compound	theory	remark	electron barrier from the first layer into the second [eV]
Hg$_{0.6875}$Zn$_{0.3125}$S$_{0.0625}$Te$_{0.9375}$/HgZnTe (Hg fraction 0.5) on CdTe(001)	ML-HSE06 + SOC	this method failed a lab check	0.36
InAs/In0.25Al0.75Sb on In0.125Al0.875Sb(001)	ML-HSE06 + SOC	this method failed a lab check	1.54
In$_{0.8125}$Al$_{0.1875}$As$_{0.1875}$P$_{0.8125}$/InAlAs (In fraction 0.25) on MgTe(110)	ML-HSE06 + SOC	this method failed a lab check	0.34
Cd$_{0.4375}$Mg$_{0.5625}$S$_{0.9375}$Se$_{0.0625}$/ZnCdSe (Zn fraction 0.5) on GaAs(001)	ML-HSE06 + SOC	this method failed a lab check	-0.37
In$_{0.375}$Ga$_{0.625}$As$_{0.4375}$Sb$_{0.5625}$/AlAsP (P fraction 0.4375) on GaAs(110)	ML-HSE06 + SOC	this method failed a lab check	0.25
In0.625Ga0.375As/Al0.25Ga0.75As0.375P0.625 on GaP(001)	ML-HSE06 + SOC	this method failed a lab check	0.58
InGaAs (In fraction 0.3125)/Al$_{0.6875}$Ga$_{0.3125}$As$_{0.4375}$P$_{0.5625}$ on In$_{0.4375}$Ga$_{0.5625}$As(001)	ML-HSE06 + SOC	this method failed a lab check	0.42
ZnO/InAlN (In fraction 0.0625) on ZnO(0001)	ML-HSE06 + SOC	this method failed a lab check	1.33
InGaAs (In fraction 0.5)/AlGaSb (Al fraction 0.5625) on InP(001)	ML-HSE06 + SOC	this method failed a lab check	0.86
In$_{0.8125}$Ga$_{0.1875}$As$_{0.375}$P$_{0.625}$/InAlAs (In fraction 0.5) on In$_{0.375}$Al$_{0.625}$As(001)	ML-HSE06 + SOC	this method failed a lab check	0.38
In$_{0.0625}$Al$_{0.0625}$Ga$_{0.875}$P/InAlP (In fraction 0.8125) on GaAs(110)	ML-HSE06 + SOC	this method failed a lab check	-0.06
CdMgSe (Cd fraction 0.0625)/In$_{0.125}$Al$_{0.6875}$Ga$_{0.1875}$As$_{0.6875}$Sb$_{0.3125}$ on InP(110)	ML-HSE06 + SOC	this method failed a lab check	0.11
Hg$_{0.1875}$Mg$_{0.8125}$S$_{0.3125}$Se$_{0.6875}$/AlGaAs (Al fraction 0.6875) on ZnTe(110)	ML-HSE06 + SOC	this method failed a lab check	0.17
In$_{0.0625}$Al$_{0.75}$Ga$_{0.1875}$N/MgZnO (Mg fraction 0.1875) on In$_{0.375}$Al$_{0.625}$N(0001)	ML-HSE06 + SOC	this method failed a lab check	-0.73
CdSe/ZnSeTe (Te fraction 0.8125) on CdSe$_{0.6875}$Te$_{0.3125}$(001)	ML-HSE06 + SOC	this method failed a lab check	1.00
GaAsSb (Sb fraction 0.6875)/In$_{0.375}$Ga$_{0.625}$As$_{0.125}$P$_{0.875}$ on InAs(001)	ML-HSE06 + SOC	this method failed a lab check	-0.10
Si$_{0.875}$Ge$_{0.03125}$Sn$_{0.09375}$/SiGe (Ge fraction 0.0625) on Si(001)	ML-HSE06 + SOC	this method failed a lab check	0.04
GaAs/InAlAs (In fraction 0.3125) on In$_{0.375}$Al$_{0.625}$As(110)	ML-HSE06 + SOC	this method failed a lab check	0.65
Hg$_{0.125}$Zn$_{0.875}$S$_{0.3125}$Se$_{0.6875}$/ZnCdS (Zn fraction 0.4375) on AlP(001)	ML-HSE06 + SOC	this method failed a lab check	-0.20
GaAsSb (Sb fraction 0.375)/In$_{0.25}$Al$_{0.5}$Ga$_{0.25}$P on GaAs(001)	ML-HSE06 + SOC	this method failed a lab check	-0.09
In0.25Ga0.75P/GaAs0.9375P0.0625 on GaAs(001)	ML-HSE06 + SOC	this method failed a lab check	-0.22
SiGe (Ge fraction 0.65625)/SiGe (Ge fraction 0.875) on Si$_{0.5}$Ge$_{0.5}$(001)	ML-HSE06 + SOC	this method failed a lab check	0.10
InAsSb (Sb fraction 0.0625)/AlAsP (P fraction 0.0625) on AlAs(001)	ML-HSE06 + SOC	this method failed a lab check	0.76
InAsP (P fraction 0.375)/In$_{0.625}$Ga$_{0.375}$As$_{0.625}$Sb$_{0.375}$ on GaSb(110)	ML-HSE06 + SOC	this method failed a lab check	0.13
In$_{0.5625}$Al$_{0.1875}$Ga$_{0.25}$As/InAlP (In fraction 0.75) on InP(001)	ML-HSE06 + SOC	this method failed a lab check	0.48
In0.5625Ga0.4375As/Hg0.5Cd0.5S on InP(001)	ML-HSE06 + SOC	this method failed a lab check	-0.34
In$_{0.5}$Ga$_{0.5}$As$_{0.9375}$P$_{0.0625}$/AlSb on In$_{0.125}$Ga$_{0.875}$As(001)	ML-HSE06 + SOC	this method failed a lab check	0.45
Hg$_{0.25}$Zn$_{0.4375}$Cd$_{0.3125}$Se/ZnSTe (Te fraction 0.5625) on In$_{0.625}$Al$_{0.375}$P(001)	ML-HSE06 + SOC	this method failed a lab check	1.21
Hg0.5Zn0.5S/Cd0.6875Mg0.3125S on Si(001)	ML-HSE06 + SOC	this method failed a lab check	0.62
InGaAs (In fraction 0.625)/InGaSb (In fraction 0.125) on GaSb(001)	ML-HSE06 + SOC	this method failed a lab check	0.78
In$_{0.1875}$Al$_{0.0625}$Ga$_{0.75}$As/InAlP (In fraction 0.5) on InP(001)	ML-HSE06 + SOC	this method failed a lab check	0.46
GaAsP (P fraction 0.3125)/SiGe (Ge fraction 0.28125) on Si(001)	ML-HSE06 + SOC	this method failed a lab check	-0.35